1. Cu<sub>2</sub>PdIrSc<sub>4</sub> [No. 166]: ML-r2SCAN average acoustic velocity 2.79 km s⁻¹
2. SnCr<sub>8</sub>Cu<sub>3</sub>O<sub>16</sub> [No. 160]: ML-r2SCAN average acoustic velocity 3.85 km s⁻¹